# Estimates from a network trained on simulations

ML-r2SCAN+rVV10 gives a Sr9Cd2Sn6O23(100) slab (space group P21/c) an E_surf of 1.3 J/m2. ML-r2SCAN gives an InAl2As3(110) slab (space group Imm2) an E_surf of 0.7 J/m2.